Surrogate-model predictions for materials that may not exist

1L TiS3 contacted by Ir(111) / ML-r²SCAN+rVV10 / work per unit area to rigidly separate the interface: 2.11 J/m²
1L ZrS2 contacted by Co(0001) / ML-r²SCAN+rVV10 / work per unit area to rigidly separate the interface: 1.44 J/m²